Compound; Symmetry; Case; Functional; E_f [eV]
titanium tritelluride (TiTe3); P2_1/m; V_{Te}^0, Te-rich; ML-r2SCAN+rVV10; 0.50
palladium diselenide (PdSe2); P-3m1; V_{Pd}^0, Pd-rich; ML-r2SCAN+rVV10; 2.25